# Values estimated by a neural network

compound & symmetry & method & result \\
\hline
SrClF (strontium fluoride chloride) & P4/nmm & ML-hybrid DFT (HSE06) & high-frequency dielectric constant ε$_{∞}$ 2.71 \\
ZrNiMo$_{3}$O$_{10}$ & Cmc2$_{1}$ & ML-r2SCAN+U and HSE06 & high-frequency dielectric constant ε$_{∞}$ 6.16 \\
Na$_{3}$Co$_{5}$O$_{10}$ & Cm & ML-PBEsol+U, on the structure from r2SCAN+U & high-frequency dielectric constant ε$_{∞}$ 7.70 \\
CaLu$_{2}$In$_{4}$P$_{6}$ & C2 & ML-hybrid DFT (HSE06) & high-frequency dielectric constant ε$_{∞}$ 10.5 \\
Cd1 O2 Sr1 & Pnma, no. 62 & ML-DFT (r2SCAN) & high-frequency dielectric constant ε$_{∞}$ 4.40 \\
MgBi4O9 & P4/n & ML-HSE06, on the structure from r2SCAN+U & high-frequency dielectric constant ε$_{∞}$ 5.30 \\
Co$_{2}$Mn$_{3}$O$_{8}$ & P4$_{3}$32 & ML-hybrid DFT (HSE06) & high-frequency dielectric constant ε$_{∞}$ 5.89 \\
Ge$_{15}$TaTe$_{8}$Se$_{8}$ & P1 & ML-DFT (r2SCAN) & ε$_{∞}$ (r2SCAN) 19.8 \\
Ba$_{3}$Ga$_{3}$TaSi$_{2}$O$_{14}$ (barium tantalum gallium silicate) & P321 & ML-hybrid DFT (HSE06) & high-frequency dielectric constant ε$_{∞}$ 3.18 \\
GeAs$_{2}$ (germanium diarsenide) & Pbam & ML-r2SCAN and r2SCAN+rVV10 & high-frequency dielectric constant ε$_{∞}$ 12.3 \\
pyrochlore holmium tin oxide & - & ML-PBEsol+U & high-frequency dielectric constant ε$_{∞}$ 4.29 \\
MgCo3O8 & C2/c & ML-r2SCAN+U and HSE06 & high-frequency dielectric constant ε$_{∞}$ 6.79 \\
CaGe$_{2}$P$_{2}$ & P4$_{2}$mc & ML-DFT (r2SCAN) & high-frequency dielectric constant ε$_{∞}$ 11.2 \\
Zr$_{2}$O$_{3}$(SeO$_{3}$) & P2$_{1}$ & ML-DFT (r2SCAN) & ε$_{∞}$ (r2SCAN) 4.35 \\
BaYLiSe3 & Cmcm & ML-r2SCAN and r2SCAN+rVV10 & high-frequency dielectric constant ε$_{∞}$ 5.59 \\
HgAl$_{2}$Ge$_{2}$O$_{6}$ & P$\bar{3}$1m & ML-hybrid DFT (HSE06) & high-frequency dielectric constant ε$_{∞}$ 3.50 \\